Surrogate-model predictions

We ran estimated HSE06 on a complex of carbon on the aluminum site and tungsten replacing an aluminum atom in α-Al2O3 and found that its binding energy evaluated at the valence band's top is -0.73 eV. We ran estimated HSE06 on W on the Zn sublattice and Li on the Zn sublattice on neighbouring sites in zinc-blende ZnSe (remark: shallow levels aren't counted) and found that its transition level above valence band (+1/0) is 1.48 eV. We ran ML-predicted HSE06 on a single Ti atom replacing Hf as a nearest neighbour of the P_Hf substitutional defect in polar orthorhombic HfO2 and found that its binding energy (positive if they attract) (P_Hf(-1) + Ti_Hf(-1) → P_Hf–Ti_Hf(-2)) is 0.17 eV. We ran surrogate HSE06 on an interstitial O atom directly beside the N_O substitutional defect in Si2N2O (Cmc21) (remark: shallow levels aren't counted) and found that its transition level below conduction band (-1/-3) is 2.52 eV. We ran estimated hybrid DFT (HSE06) on Si on N's site next to interstitial vanadium (V, which isn't a vacancy) in β-Si3N4 (P63/m) and found that its complex binding energy (Si_N[-] + vanadium_i[0] -> (Si_N-vanadium_i)[-], > 0 is attractive) is 1.3 eV. We ran ML-predicted HSE06 on Si on Ga's site next to interstitial C in β-Ga2O3 (C2/m) and found that its defect-pair binding energy for Si_Ga(+1) + C_i(+2) → Si_Ga–C_i(+3) is -0.57 eV. When Al substituting for Ga next to substitutional Cl on the N sublattice in wurtzite GaN is calculated with estimated HSE06 (remark: shallow levels aren't counted), the thermodynamic charge transition level (+2/0) from the valence band is 2.97 eV. When the nearest-neighbour configuration of a single H interstitial and H at an interstitial site in rutile GeO2 (P42/mnm) is calculated with ML-HSE06, the binding energy for all-neutral constituents is 0.23 eV. We ran ML-estimated HSE06 on a complex of tellurium at a carbon site and a carbon interstitial in 4H-SiC and found that its E_B (neutral) is 2.37 eV. We ran ML-estimated HSE06 on W on Mo's site next to interstitial F in bulk 2H-MoS2 and found that its charge-conserving binding energy for W_Mo(0) + F_i(-1) → W_Mo–F_i(-1) is -0.1 eV. When substitutional Mn on the Cu site immediately neighbouring the Fe_Cu substitutional defect in cuprite Cu2O is calculated with estimated HSE06, the binding energy (positive if they attract) (Fe_Cu(0) + Mn_Cu(0) → Fe_Cu–Mn_Cu(0)) is 0.31 eV. When the first-neighbour pair formed by interstitial Be and a single O vacancy in α-quartz SiO2 is calculated with ML-estimated HSE06, the energy released by the reaction v_O(-1) + Be_i(0) + e⁻ → v_O–Be_i(-2) is 1.02 eV. We ran ML-estimated r2SCAN on Ga_Ni with a neighbouring V_Ni in NiSi (orthorhombic) and found that its migration barrier is 2.42 eV. We ran surrogate HSE06 on the Ta-on-In substitution in the first coordination shell of the Zr_In substitutional defect in bixbyite In2O3 and found that its binding energy at E_F = the host's own trapped hole's level is -0.57 eV. We ran estimated HSE06 on the C-on-N substitution immediately neighbouring Sb occupying one B site in cubic BN and found that its fixed-charge binding energy (q = -1) is 0.77 eV. We ran ML-HSE06 on Nb on La's site next to P on La's site in hexagonal La2O3 and found that its binding energy associated with Nb_La(0) + P_La(0) → Nb_La–P_La(0) is 0.78 eV.